Surrogate-model predictions

We ran estimated r2SCAN+rVV10 on Y₃Ge₄(001) (Cmcm)/TbHg(100) (Pm3̄m) and found that its ideal work of separation is 2.3 J m⁻².

We ran estimated r2SCAN+rVV10 on Ag₃Sn(001) (Pmmn)/HoTl(100) (Pm3̄m) and found that its ideal work of separation is 2.3 J m⁻².

When ruthenium(101̄1) (P6₃/mmc)/SrZnF₄(101) (I4₁/a) is calculated with estimated r2SCAN+rVV10 (remark: this method failed a lab check: work of separation), the ideal work of separation is 1.1 J m⁻².

We ran estimated r2SCAN+rVV10 on Fm-3m Co2MnSi(211) on I-42d CuGaS2(110) (remark: this method failed a lab check: work of separation) and found that its ideal work of separation is 1.7 J m⁻².